Surrogate-model predictions

Compound & Space group & System & Functional & Remark & Result \\
\hline
HfO2 & Pca21 & vacancy of Hf next to interstitial O & ML-estimated HSE & - & E$_{bind}$ (positive if bound) for (v$_\text{Hf}$-O$_\text{i}$)$^{-2}$ formed from v$_\text{Hf}^{-2}$ + O$_\text{i}^{0}$ 1.95 eV \\
4H-SiC & P63mc & Au on Si's site next to interstitial Cu & ML-estimated HSE & shallow levels aren't counted & (+1/0) charge transition level above the VBM 0.32 eV \\